This document contains no calculations or measurements, only machine-learned estimates of what each named method would give. Some random noise has been added.

The E_bind (neutral pair from neutral constituents, positive = bound) for interstitial Pd next to interstitial Ti in diamond cubic Si (Fd-3m), according to ML-predicted HSE06 hybrid DFT, is 1.1 eV.
With ML-predicted HSE06 hybrid DFT, the pair binding energy (neutral defects, energy cost of separating the pair) for barium on a lattice site next to platinum on a lattice site in diamond cubic silicon (Fd-3m) is 1.43 eV.
ML-predicted HSE06 hybrid DFT | an arsenic–chromium defect pair (As_Si–Cr_Si) in diamond cubic elemental silicon (Fd-3m) | E_b for neutral pair from neutral constituents (isolated defects minus complex) | 2.1 eV
We report the ML-predicted HSE06 hybrid DFT complex binding energy (neutral pair from neutral constituents, > 0 is attractive) for Zn at an interstitial site paired with Si-site F in zinc blende SiGe (F-43m, cubic, ordered alloy) as 3.67 eV.
At the ML-predicted HSE06 hybrid DFT level, the binding energy of the complex for neutral pair from neutral constituents (isolated defects minus complex) for the V_Si-Hf_Si associate in elemental silicon is 3.3 eV.
What does ML-predicted HSE06 hybrid DFT give for the total binding energy (fully separated minus clustered, neutral charge states throughout) of the As2Se2V cluster in diamond-cubic Ge? 7.37 eV.
With exchange and correlation described by ML-predicted HSE06 hybrid DFT, the stepwise interstitial binding energy for the complex formed when one Ag atom in an interstitial position joins a vacancy whose nearest neighbours include four Sn in diamond-cubic germanium (Fd-3m, cubic) (remark: all defects neutral) is about 2.0 eV.
For the E_bind for neutral defects (> 0 is attractive) of H on Ge's site next to interstitial Ni in zinc-blende SiGe (F-43m, an ordered alloy), ML-predicted HSE06 hybrid DFT yields 3.2 eV.
